{"formula": "Mn2SrAsP", "sg": "I4mm, no. 107", "xc": "ML-HSEsol", "low-frequency dielectric constant": 21.2}
{"formula": "magnesium rhodium sulfide (MgRh2S4)", "sg": "Fd-3m, no. 227", "xc": "ML-r²SCAN and PBEsol+U", "low-frequency dielectric constant": 12.4}
{"formula": "C10H8MnN6O4Zn2", "sg": "P-1, no. 2", "xc": "ML-r²SCAN+rVV10 and HSE06", "low-frequency dielectric constant": 4.27}
{"formula": "HgAg2As12Se14", "sg": "C2/m, no. 12", "xc": "ML-DFT (r2SCAN)", "low-frequency dielectric constant": 29.3}